Estimates, from a fitted model

For each compound: ML-estimated hardness [GPa]; ML-estimated volume per atom [Å³]; ML-estimated modulus of elasticity [GPa]
Ti0.9Nb0.1C is 31.1, 10.6, 470
HfNbTiNiZr is 5.6, 18.2, 130
Ti0.4Nb0.6C is 31.9, 10.7, 510
CeZrGe is 4.55, 25, 100
ErCoNi is 5.9, 15.4, 120
K3Li3AlZn2F13 is 2.52, 12.7, 61
Ag1.99Cu0.01Zn0.9Fe0.1SnS4 is 2.11, 23, 51
HfNbClVZr is 4.77, 18.9, 140
TbCrB4 [Pbam] is 24.3, 9.9, 430
Ga2Mn is 5.1, 15.9, 150
ErPdB4 is 18.8, 10.4, 300
Ni3O2 [R32] is 4.38, 9.9, 180
Mn2Ge3 is 4.72, 14.8, 140
NaTl2 is 0.62, 28, 22
Zr0.08Nb3.92GaC3 [P6_3/mmc] is 3.88, 12.8, 330
Ti2Al0.82Sn0.18C is 5.4, 14.0, 260
As0.97P0.03 is 1.57, 23, 61
BeH2S2 is 1.84, 15.5, 28
SrScAgS3 is 2.32, 21, 90
Zr5As3 is 7.8, 19.6, 170
Ti0.95Nb0.05C is 30.7, 10.6, 460
Gd2Te5 is 1.70, 30, 62
In6HgS10 is 2.33, 23, 60
K3FePCO7 is 2.60, 14.5, 56